Estimated by a model fitted to DFT

Substitutional antimony on the silicon site adjacent to substitutional chlorine on the oxygen site (Sb(Si)–Cl(O)) in zircon-type HfSiO₄ was studied in estimated hybrid DFT (HSE06) (remark: shallow levels aren't counted), where its transition level above valence band (+2/0) equals 4.03 eV.

Within ML-predicted hybrid DFT (HSE06), a carbon self-interstitial adjacent to substitutional palladium on the carbon site (Cᵢ–Pd(C)) in 4H-SiC (remark: shallow levels aren't counted) is found to have a transition level above valence band (-1/-2) of 2.85 eV.

Within surrogate hybrid DFT (HSE06), substitutional tungsten on the tin site adjacent to substitutional hafnium on the tin site (W(Sn)–Hf(Sn)) in rutile SnO₂ (space group P4₂/mnm, #136) (remark: shallow levels aren't counted) is found to have a transition level above valence band (+2/+1) of 2.26 eV.

Substitutional scandium on the hafnium site adjacent to substitutional iodine on the oxygen site (Sc(Hf)–I(O)) in ferroelectric orthorhombic HfO₂ was studied in ML-estimated hybrid DFT (HSE06) (remark: shallow levels aren't counted), where its transition level above valence band (+4/+2) equals 0.82 eV.

The nitrogen interstitial adjacent to substitutional gallium on the indium site (Nᵢ–Ga(In)) in cubic In₂O₃ was studied in estimated hybrid DFT (HSE06) (remark: shallow levels aren't counted), where its transition level above valence band (0/-1) equals 2.44 eV.

Within estimated hybrid DFT (HSE06), substitutional silicon on the zirconium site adjacent to substitutional fluorine on the oxygen site (Si(Zr)–F(O)) in ZrHfO₄ (space group Pc, #7) (ordered alloy phase) (remark: shallow levels aren't counted) is found to have a transition level above valence band (-3/-5) of 5.43 eV.

Substitutional magnesium on the yttrium site adjacent to substitutional gallium on the yttrium site (Mg(Y)–Ga(Y)) in bixbyite Y₂O₃ was studied in estimated hybrid DFT (HSE06) (remark: shallow levels aren't counted), where its transition level above valence band (+1/0) equals 1.07 eV.

Within ML-predicted hybrid DFT (HSE06), substitutional chlorine on the nitrogen site adjacent to substitutional arsenic on the nitrogen site (Cl(N)–As(N)) in hexagonal GaN (remark: shallow levels aren't counted) is found to have a transition level above valence band (+2/0) of 2.99 eV.

Within ML-predicted hybrid DFT (HSE06), a substitutional tellurium atom adjacent to a substitutional palladium atom (Te(Si)–Pd(Si)) in diamond cubic Si (space group Fd3̄m, #227) (remark: shallow levels aren't counted) is found to have a transition level above valence band (+2/+1) of 0.25 eV.

The copper interstitial adjacent to substitutional gallium on the phosphorus site (Cuᵢ–Ga(P)) in zinc-blende InP (space group F4̄3m, #216) was studied in ML-predicted hybrid DFT (HSE06) (remark: shallow levels aren't counted), where its transition level above valence band (+2/+1) equals 0.21 eV.

Cu on Ga's site next to P on Ga's site in beta-Ga2O3 (space group C2/m) was studied in surrogate hybrid DFT (HSE06) (remark: shallow levels aren't counted), where its transition level above valence band (+1/0) equals 2.16 eV.

Interstitial H next to interstitial N in cubic BAs (space group F-43m) was studied in ML-hybrid DFT (HSE06) (remark: shallow levels aren't counted), where its transition level above valence band (0/-1) equals 1.81 eV.